These calculated values have been blurred a little, so none is exact

zincite (ZnO), Zn_i–Na_Zn center; approximate HSE06 (remark: Na_Zn–Zn_i(+1) has rearranged away from the named sites; a level of Na_Zn may be missing); association energy (E_F at midgap, positive if bound) 2.87 eV
HfZrO4 in Pc, H_i–V_Hf center, compositionally ordered alloy; approximate HSE06 (remark: the host may rearrange around v_Hf–H_i(+2); a lower state of v_Hf–H_i(+2) may be missing; v_Hf(0) can rearrange into a lower defect; the host may rearrange around v_Hf(0); v_Hf can rearrange into a lower defect); association energy (V_Hf^{0} + H_i^{+} + h⁺ -> (V_Hf-H_i)^{2+}, positive if bound) 1 eV
rutile TiO2 in P42/mnm, Al on Ti's site next to F on O's site; approximate HSE06 (remark: sensitive to the host's soft mode); acceptor ionization energy (0/−) 3.2 eV
monoclinic HfO2, migration of the N_O–V_O pair, singly negative; approximate r2SCAN; [0 1 0] migration barrier 3.41 eV